Machine-learning estimates, not calculations

When a defect pair of an As dopant on an O site and an O vacancy defect (AsO–VO) in sapphire (aluminum(III) oxide) is calculated with ML-DFT-HSE06 (remark: shallow levels aren't counted), the transition level ε(5+/4+) measured from the VBM is 0.64 eV.

When a defect pair of substitutional Ag and substitutional C (AgSi–CSi) in diamond cubic elemental silicon is calculated with estimated DFT-HSE06 (remark: shallow levels aren't counted), the transition level ε(0/1-) measured from the VBM is 0.65 eV.

We ran ML-predicted DFT-HSE06 on a defect pair of a Ca dopant on a W site and a Mg dopant on a W site (CaW–MgW) in 2H-tungsten(IV) sulfide in P6_3/mmc (remark: shallow levels aren't counted) and found that its transition level ε(0/1-) measured from the VBM is 0.52 eV.

We ran ML-estimated DFT-HSE06 on a defect pair of an In vacancy defect and the Li interstitial (Vac_In–Li_i) in CuAu-type InGaAs2 (alloy with ordered site occupancy) (remark: shallow levels aren't counted) and found that its transition level ε(0/1-) measured from the VBM is 0.08 eV.